| Crystal | Functional | Remark | Φ_m,eff [eV] |
|---|---|---|---|
| crystalline NbZrN2/amorphous HfSiO4 stack | ML-r2SCAN | a learned potential made the glass; this method failed a lab check | 4.13 |